Estimates from a network trained on simulations (not first-principles results):

ML-r²SCAN run on Sc12NiP3Rh6S5 (C2/m) finished: plasma energy = 2.31 eV